Wherever a method is named below, the value is a machine-learned estimate of what it would give, not a calculation or measurement. Some random noise has been added.

The segregation energy per atom (most stable interface position minus a position inside the semiconductor) that ML-predicted DFT-r2SCAN assigns to the Ni interstitial in the interfacial region of Ca₅Ge₃ (relaxed from COD 1525750)/Si(110) (remark: an idealized interface) is -1.6 eV.
The predicted work of separation (relaxed separated slabs minus the joined interface, per unit area, with the impurity on its preferred side) for the Co(0001)/rock salt-structured TaN(110) stack with a sheet density of 1.3e15 H atoms per cm² between the layers (remark: this method has passed no lab check, and failed one on pairs that react), using ML-predicted r²SCAN+rVV10, is about 2.5 J/m².
The table lists the ML-predicted DFT-r2SCAN interfacial segregation energy (energy at the preferred interface site, taking the semiconductor interior as zero) for Se on a host lattice site at the interface between La and Si(111) (remark: an idealized interface) as -0.9 eV.
The ML-predicted DFT-HSE06 result for the E_b (neutral pair from neutral constituents, isolated defects minus complex) of a defect pair of ruthenium on the zinc site and titanium on the zinc site (Ru_Zn–Ti_Zn) in zinc telluride is 1.2 eV.
